compound, symmetry, functional, remark, result
Fe₃₆Ni₂₈B₂₄Hf₁₂ glass, -, ML-r2SCAN, a learned potential made the glass, mean coordination 11.8
Sr₄P₂Te, I4̄2d, ML-r2SCAN and r2SCAN+rVV10, -, reflectance below the gap 0.203